None of the values below was calculated or measured; each is a machine-learned estimate of what the named method would yield. Some random noise has been added.

Using surrogate HSE06, we find that the total association energy (energy released when the vacancy and all dopants come together, all species neutral) for a vacant site bordered by one Zn and two In in substitutional positions in Ge (Fd-3m) is about 3.0 eV.
For a system consisting of a vacancy decorated with three Be and one In on adjacent substitutional sites in germanium (remark: all defects neutral), the surrogate HSE06 total vacancy-dopant binding energy is 2.4 eV.
The surrogate HSE06 value of the total complex binding energy (summed formation energies of the neutral constituents minus that of the neutral cluster) for the InBi2V cluster in Ge is 4.4 eV.
For the B2V cluster in silicon after capturing the S interstitial, the interstitial detachment energy (cost of moving the added interstitial far from the cluster, all species neutral) at the surrogate HSE06 level of theory is 5.48 eV.
The overall binding energy obtained with surrogate HSE06 for a single SSeV defect in Si (remark: all defects neutral) is 5.7 eV.
The surrogate HSE06 binding energy for the Au_Ge substitutional defect paired with the vanadium-on-Ge substitution at nearest-neighbour distance in Ge (Fd-3m) (remark: all defects neutral) is 1.13 eV.
[surrogate HSE06] The pairwise binding energy for a complex of the Ba-on-Ge substitution and one C atom in an interstitial position at nearest-neighbour separation in SiGe, ordered as zinc blende (the real alloy is random) (remark: all defects neutral) is 2.0 eV.
In this work, the sequential binding energy (energy with which the preformed neutral cluster holds one further neutral interstitial) for the complex formed when the O_i defect joins a monovacancy with three Zn substituted in its first shell in germanium at the surrogate HSE06 level is about 2.6 eV.
The value we adopt for the surrogate HSE06 defect binding energy (pair and separate parts all uncharged, positive means bound) of a defect pair in germanium with a substitutional Cd atom next to one In atom in place of a host Ge atom is 0.5 eV.
The surrogate HSE06 prediction for the binding energy (energy released when two neutral defects form a neutral pair) of substitutional Zn on the Ge site next to La on the Ge sublattice in germanium is 1.1 eV.
According to surrogate HSE06, the trapping energy (energy released when the neutral cluster binds one more neutral interstitial) for Si containing the Pd_i defect attached to the ZnV cluster equals 3.7 eV.
Surrogate HSE06 pairing energy (isolated neutral defects minus neutral pair, positive if bound) for the nearest-neighbour pair of a single Al atom replacing Si and a single Mn interstitial in SiGe, ordered as zinc blende (the real alloy is random): about 1.3 eV.
If you need the pair dissociation energy (energy needed to split the neutral pair into isolated neutral defects) for the first-neighbour pair formed by substitutional Ni on the Ge site and Cr at an interstitial site in Ge (Fd-3m), surrogate HSE06 gives 2.28 eV.
At the surrogate HSE06 level, the pair binding energy (neutral charge states, negative if unbound) for a single Cu interstitial immediately neighbouring a single Ta interstitial in Ge is 1.1 eV.
If surrogate HSE06 is used for the nearest-neighbour pair of P on the Ge sublattice and Cr on a host lattice site in Ge, the resulting defect binding energy (pair and separate parts all uncharged, positive means bound) is 1.7 eV.
Going by surrogate HSE06, the defect binding energy (pair and separate parts all uncharged, positive means bound) for an interstitial N atom and interstitial Ag side by side in germanium should be 1.5 eV.
